ML-r²SCAN with HSE06 band edges gives the InGaAs2(001)/Ti3Cu4 interface (remark: this method failed a lab check) an electron barrier of -0.16 eV.
ML-HSE06 predicts that the (100) surface of MgS2O6F2 (P21/c) (from the bulk band edges) has an ionization energy of 10.13 eV.
an ML model of a learned potential gives a-(Ta2O5)0.299(SiO2)0.403(SrO)0.299 a density of 5.32 g/cm³.
ML-r²SCAN on a learned potential's paths predicts that Mg diffusing interstitially in Hf2MgScZn2Rh15 (R-3m, rhombohedral) (path: the easiest) has a migration barrier of 0.84 eV.
ML-r2SCAN predicts that the (201) facet of Ti2Co2In (P4/mbm, tetragonal) has an adsorption energy of H by r2SCAN of -0.93 eV.
ML-r²SCAN+U gives Mg2TiO2(BiO3) (Pbam, orthorhombic) a mean electron mass of 1.21 m_e.
ML-r²SCAN+rVV10 gives Nd2ErSCl3O14 (R3, rhombohedral) an energy of formation of -1.84 eV/atom.
ML-HSE06 + SOC gives the interface of Al0.5Ga0.5As0.625Sb0.375 with AlSb, strained to GaAs0.0625Sb0.9375 (001) (remark: this method failed a lab check) a hole barrier from the first layer into the second of 0.02 eV.